Machine-learning estimates, not calculations

According to surrogate HSE06, a nearest-neighbor pair of an extra, interstitial Cu atom and interstitial Cu in monoclinic HfO2 (remark: shallow levels aren't counted) has an energy of the +3/+2 transition above the valence band top of 2.18 eV.